A fitted model's guesses (not calculations).

We ran ML-r2SCAN meta-GGA on glassy silicon lanthanum titanium oxynitride (Si0.67La0.2Ti0.13O1.382N0.345) (remark: a learned potential made the glass) and found that its estimated band gap including tail states is 2.47 eV.

We ran ML-r²SCAN+D3 on glassy Se0.65Ge0.2Si0.15 (remark: a learned potential made the glass) and found that its estimated Eg (without band tails) is 1.85 eV.